Estimated by a model fitted to DFT

* Ce(001)–Ta-terminated tungsten carbide-type TaN(10−11) interface: estimated r2SCAN+rVV10 (remark: this method has passed no lab check, and failed one on pairs that react) work of separation 3.16 J/m^2
* Pnma Nb2C(100) on Cmcm SrSn(001): estimated r2SCAN+rVV10 work of separation 2.03 J/m^2